Zr3Zn2Ga in F-43m by ML-r²SCAN => predicted E_g 0.0 eV
Tl3Co5O12 in Ia-3d, neutral O-site vacancy (V_O), O-rich by ML-r²SCAN => E_f 2.1 eV
amorphous Sb9Ge22Te64Se5 by ML-r2SCAN with HSE06's shift (remark: a learned potential made the glass; this method failed a lab check) => predicted Tauc gap 0.6 eV
β-Al0.5In0.25Ga1.25O3/β-In0.25Al0.75GaO3 heterostructure, (010) orientation, at the in-plane lattice constant of β-Ga2O3 by an ML model of a dielectric-dependent hybrid+SOC (remark: this method failed a lab check) => conduction band offset ΔE_c (positive if lower in β-Al0.5In0.25Ga1.25O3) 0.3 eV
ZrCuSn2 in P4/nmm, neutral Sn-site vacancy (V_Sn), Sn-rich by ML-r²SCAN => E_f 1.4 eV
Zn3BeSe4(110) surface in I-42m, from the bulk band edges by ML-HSE => ionisation energy 6.3 eV
Rb4TlF5 in P1 by ML-r²SCAN => electron effective mass m* 1.3 m_e
Co3Ga2Ge in Cmmm by ML-r²SCAN => predicted E_g 0.0 eV